Surrogate-model predictions

With surrogate HSE06, we obtain for the Sc_Si-Cr_i complex in alpha-quartz SiO2 a neutral binding energy of 5.01 eV.
With ML-HSE06, we obtain for a F atom at an interstitial site beside As at a B site in cubic BN an energy lowering upon pairing, As_B(+2) + F_i(-1) → As_B–F_i(+1) of 2.17 eV.
With ML-estimated r2SCAN, we obtain for the +2 state of C(As) diffusing via V(As) in GaAs (zinc-blende) a migration barrier of 2.18 eV.
Calculations on the Al_Ga-O_P pair in 3C-GaP with ML-HSE06 yield an equilibrium binding energy at the valence band's top of 0.41 eV.
With estimated HSE06, we obtain for arsenic substituting for aluminum paired with a sodium interstitial in α-Al2O3 a charge-conserving binding energy for As_Al(-2) + Na_i(0) → As_Al–Na_i(-2) of 2.02 eV.
Calculations on I interstitial in charge state -1 in GaN (space group P63mc) (wurtzite) with ML-estimated r2SCAN yield a diffusion barrier of 1.3 eV.
With surrogate HSE06, we obtain for the In_Zr-Mg_Zr pair in monoclinic ZrO2 (remark: shallow levels aren't counted) a transition level above valence band (+1/0) of 0.57 eV.
Calculations on germanium in place of one zirconium atom beside a C_O substitution in HfZrO4 (space group Pc) (an ordered alloy) with estimated HSE06 yield a binding energy for E_F pinned at the conduction band's bottom of -1.35 eV.
With surrogate HSE06, we obtain for Ta substituting for Al adjacent to a single P atom replacing Al in wurtzite AlN a reaction energy gain for P_Al(-1) + Ta_Al(0) → P_Al–Ta_Al(-1) of 1.96 eV.
With surrogate HSE06, we obtain for the first-neighbour pair formed by a single C interstitial and a single Na atom replacing Zn in B4 ZnO a stabilization energy of the pair in Na_Zn(-1) + C_i(0) → Na_Zn–C_i(-1) of 0.38 eV.
With estimated r2SCAN, we obtain for the -1 state of the Sc_Zn-V_Zn pair in zinc-blende ZnTe a migration barrier of 1.34 eV.
Calculations on N substituting for Si paired with a Fe_i interstitial in diamond cubic Si with ML-estimated HSE06 yield a stabilization energy of the pair in N_Si(0) + Fe_i(+1) → N_Si–Fe_i(+1) of 1.02 eV.
Calculations on the Cl_C-O_C pair in 3C-SiC with estimated HSE06 yield a complex binding energy for total charge +1 of 1.1 eV.
Calculations on a complex of Fe occupying one La site and the V_O defect at nearest-neighbour separation in hexagonal La2O3 (space group P-3m1) with ML-estimated HSE06 yield an energy lowering upon pairing, Fe_La(-3) + v_O(-2) → Fe_La–v_O(-5) of 0.23 eV.
With surrogate r2SCAN, we obtain for Y_i carrying total charge +3 in SnO2 (rutile) a migration barrier of 0.67 eV.
With ML-predicted HSE06, we obtain for a nearest-neighbor pair of magnesium substituting for strontium and substitutional calcium on the titanium sublattice in tetragonal SrTiO3 (remark: shallow levels aren't counted) a 0/-2 level, VBM-referenced of 0.96 eV.
Calculations on Bi replacing a Ge atom next to Te substituting for Ge in germanium with ML-predicted HSE06 (remark: shallow levels aren't counted) yield a transition level above valence band (+3/+1) of 0.24 eV.
Calculations on the Hf-on-O substitution in the first coordination shell of a single Nb atom replacing Hf in monoclinic HfO2 (space group P21/c) with ML-HSE06 yield an association energy for Hf_O(+1) + Nb_Hf(+1) → Hf_O–Nb_Hf(+2) of 1.24 eV.
With ML-estimated HSE06, we obtain for the Be_Mo-Lu_Mo complex in 2H-MoS2 (space group P63/mmc) a binding energy with the Fermi level at the conduction band's bottom of -0.79 eV.
With surrogate HSE06, we obtain for Be on a lattice site next to a vanadium interstitial in diamond (C) (remark: shallow levels aren't counted) an E_CBM - E(0/1+) of 2.86 eV.
Calculations on Ti occupying one Ga site in the first coordination shell of the Te-on-O substitution in InGaZnO4 (space group P2/m) (an ordered alloy) with ML-estimated HSE06 yield a binding energy (positive if they attract) (Te_O(0) + Ti_Ga(+1) → Te_O–Ti_Ga(+1)) of 0.05 eV.
With estimated HSE06, we obtain for a complex of Sn substituting for Si and a vacancy on the N site in β-Si3N4 a Fermi-level-dependent binding energy at the conduction band's bottom of 0.55 eV.
Calculations on a nearest-neighbor pair of an O interstitial and Ca on the Ge site in rutile GeO2 (space group P42/mnm) with ML-predicted HSE06 (remark: shallow levels aren't counted) yield a +2/+1 transition level relative to the CBM (downward) of 3.48 eV.
With ML-r2SCAN, we obtain for the F_As–V_As complex carrying total charge +3 in zinc-blende AlAs a migration energy of 2.43 eV.